Machine-learning estimates, not calculations

## α-Al2O3 [R-3c], Cu on Al's site next to F on O's site
ML-HSE06 results
remark: shallow levels aren't counted
transition level above valence band (+1/0): 1.02 eV

## baddeleyite (ZrO2), B(Zr)-Mo(Zr) complex
ML-estimated HSE06 results
remark: shallow levels aren't counted
transition level above valence band (+1/0): 3.09 eV

## HfO2 [Pca2_1], W(Hf)-Y(Hf) complex
surrogate HSE06 results
remark: shallow levels aren't counted
transition level above valence band (-4/-5): 5.52 eV

## Si, pair made of substitutional palladium and a vanadium interstitial defect
ML-predicted HSE06 results
remark: shallow levels aren't counted
transition level above valence band (+1/0): 0.64 eV

## α-SnO [P4/nmm], P on Sn's site next to Sc on Sn's site
ML-predicted HSE06 results
remark: shallow levels aren't counted
transition level above valence band (+2/0): 0.13 eV

## ordered Hf0.5Zr0.5O2 [Pc], Al(Zr)-Fe(i) complex, long-range-ordered alloy
surrogate HSE06 results
remark: shallow levels aren't counted
transition level above valence band (+3/+2): 1.04 eV

## bromellite (BeO), Ge(Be)-Li(Be) complex
estimated HSE06 results
remark: shallow levels aren't counted
transition level above valence band (-1/-3): 8.68 eV

## GaN, Zn(Ga)-Co(i) complex
ML-estimated HSE06 results
remark: shallow levels aren't counted
transition level above valence band (+2/+1): 0.53 eV

## C [Fd-3m], Al on C's site next to interstitial Li
surrogate HSE06 results
remark: shallow levels aren't counted
transition level above valence band (+1/0): 0.29 eV

## 2H-MoS2, B(Mo)-Hf(Mo) complex
estimated HSE06 results
remark: shallow levels aren't counted
transition level above valence band (-2/-3): 1.12 eV

## alpha-quartz SiO2, P(Si)-Na(i) complex
estimated HSE06 results
remark: shallow levels aren't counted
transition level above valence band (+2/0): 4.39 eV

## cubic CaF2, Ba(Ca)-Sc(Ca) complex
ML-predicted HSE06 results
remark: shallow levels aren't counted
transition level above valence band (0/-1): 8.55 eV

## bixbyite In2O3 [Ia-3], V(O)-Li(i) complex
ML-HSE06 results
remark: shallow levels aren't counted
transition level above valence band (+3/+2): 2.25 eV

## ZnO, Al(Zn)-Co(i) complex
ML-HSE06 results
remark: shallow levels aren't counted
transition level above valence band (+3/+2): 0.74 eV

## tetragonal SrTiO3 [I4/mcm], Al on Ti's site next to N on O's site
ML-estimated HSE06 results
remark: shallow levels aren't counted
transition level above valence band (+3/+1): 1.68 eV

## zircon-type HfSiO4, C(O)-H(i) complex
ML-estimated HSE06 results
remark: shallow levels aren't counted
transition level above valence band (+7/+5): 1.13 eV

## beta-Si3N4 [P6_3/m], Hf(Si)-Se(N) complex
ML-predicted HSE06 results
remark: shallow levels aren't counted
transition level above valence band (0/-1): 4.29 eV

## AlN, As(Al)-Li(i) complex
ML-estimated HSE06 results
remark: shallow levels aren't counted
transition level above valence band (-1/-2): 5.52 eV

## cubic Y2O3 [Ia-3], Al(Y)-Ni(Y) complex
estimated HSE06 results
remark: shallow levels aren't counted
transition level above valence band (0/-1): 1.67 eV

## GaAs, La(Ga)-V(As) complex
ML-predicted HSE06 results
remark: shallow levels aren't counted
transition level above valence band (+1/-1): 0.77 eV

## beta-Ga2O3 [C2/m], Fe(Ga)-I(O) complex
ML-predicted HSE06 results
remark: shallow levels aren't counted
transition level above valence band (+4/+3): 0.35 eV

## rutile TiO2, Al(Ti)-Br(O) complex
ML-estimated HSE06 results
remark: shallow levels aren't counted
transition level above valence band (+2/0): 0.6 eV

## sinoite (Si2N2O), Cr(i)-Cr(i) complex
surrogate HSE06 results
remark: shallow levels aren't counted
transition level above valence band (0/-1): 5.95 eV

## A-type La2O3, Ga(La)-Mg(La) complex
ML-estimated HSE06 results
remark: shallow levels aren't counted
transition level above valence band (-1/-3): 4.45 eV